Estimates for ideal, clean interfaces

| Crystal | Method | Remark | W_sep [J m-2] |
|---|---|---|---|
| tetragonal CuAl₂(110)/orthorhombic PbBr₂(001) stack | ML-predicted r2SCAN+rVV10 | this method failed a lab check: work of separation | 0.7 |